- Po3Ga (Imm2): ML-r2SCAN meta-GGA phonon-limited resistivity at 300 K 45.0 μΩ cm
- AgFe3 (P-6m2): ML-r2SCAN meta-GGA phonon-limited resistivity at 300 K 9.2 μΩ cm
- Ti3Al3Zn (Pma2): ML-r2SCAN meta-GGA phonon-limited resistivity at 300 K 41.8 μΩ cm
- Pd6AuBi2 (P-1): ML-r2SCAN meta-GGA phonon-limited resistivity at 300 K 22.3 μΩ cm
- Tm5Sb3 (I4/mmm): ML-r2SCAN meta-GGA phonon-limited resistivity at 300 K 47 μΩ cm
- K3Yb2Zn2Cu3Pt14 (P1): ML-DFT (PBEsol) phonon-limited resistivity at 300 K 50 μΩ cm
- LaC7 (P21/m): ML-PBEsol with spin–orbit coupling phonon-limited resistivity at 300 K 15.5 μΩ cm
- Hf4CuAs (I422): ML-r2SCAN meta-GGA phonon-limited resistivity at 300 K 58 μΩ cm
- Al3InN (Pm-3m): ML-r2SCAN meta-GGA phonon-limited resistivity at 300 K 15.1 μΩ cm
- Hf3GeN (Cmcm): ML-r2SCAN meta-GGA phonon-limited resistivity at 300 K 34.3 μΩ cm
- ordered Ta4Se0.5S0.5 (Cm): ML-PBEsol with spin–orbit coupling phonon-limited resistivity at 300 K 113 μΩ cm
- Pd5Au2In (Cmmm): ML-r2SCAN meta-GGA phonon-limited resistivity at 300 K 7.4 μΩ cm
- Cr3AsN (I4/mcm): ML-r2SCAN meta-GGA phonon-limited resistivity at 300 K 65 μΩ cm
- SrCaSn (P63/mmc): ML-r2SCAN meta-GGA phonon-limited resistivity at 300 K 80 μΩ cm
- BaCa5La2Zn5Au3 (P3m1): ML-r2SCAN meta-GGA phonon-limited resistivity at 300 K 89 μΩ cm
- HfPS (P4/nmm): ML-r2SCAN meta-GGA phonon-limited resistivity at 300 K 24.0 μΩ cm
- Ti3Ni14Sb4As6 (P-4m2): ML-r2SCAN meta-GGA phonon-limited resistivity at 300 K 53 μΩ cm
- Fe3CoAl (R-3m): ML-r2SCAN meta-GGA phonon-limited resistivity at 300 K 8.7 μΩ cm
- Sc4Cu2NiN4 (P-43m): ML-DFT (PBEsol) phonon-limited resistivity at 300 K 32.4 μΩ cm
- Nd2SiP3Rh6 (Cmme): ML-PBEsol with spin–orbit coupling phonon-limited resistivity at 300 K 64 μΩ cm
- Tb3InLi2 (Cmmm): ML-r2SCAN meta-GGA phonon-limited resistivity at 300 K 79 μΩ cm
- Cu11As2Pd12Pt5 (C2): ML-r2SCAN meta-GGA phonon-limited resistivity at 300 K 15.0 μΩ cm
- Ni3RhAl4 (P4/mmm): ML-r2SCAN meta-GGA phonon-limited resistivity at 300 K 8.3 μΩ cm
- Y3Mg2Ti12Ge2C6 (Cm): ML-DFT (PBEsol) phonon-limited resistivity at 300 K 61 μΩ cm
- Ni21AgIr2Pd7Pt28 (Cm): ML-DFT (PBEsol) phonon-limited resistivity at 300 K 16.3 μΩ cm
- Mg2ScIr2Cu (P4/mmm): ML-DFT (PBEsol) phonon-limited resistivity at 300 K 8.6 μΩ cm
- Zr2AlN (Cmcm): ML-PBEsol with spin–orbit coupling phonon-limited resistivity at 300 K 40.9 μΩ cm
- TiFe2Pt9 (Fddd): ML-DFT (PBEsol) phonon-limited resistivity at 300 K 28.4 μΩ cm
- Ta2MnVFe2C2 (Cmmm): ML-r2SCAN meta-GGA phonon-limited resistivity at 300 K 53 μΩ cm
- Ni3Li (Pm-3m): ML-DFT (PBEsol) phonon-limited resistivity at 300 K 5.1 μΩ cm
- Pu3B2C3 (P2/m): ML-r2SCAN meta-GGA phonon-limited resistivity at 300 K 103 μΩ cm
- HfCrSi (Pnma): ML-DFT (PBEsol) phonon-limited resistivity at 300 K 71 μΩ cm